FeMnLaGe2 [I-4m2] was studied in ML-DFT-r2SCAN, where its plasma frequency equals 1.13 eV.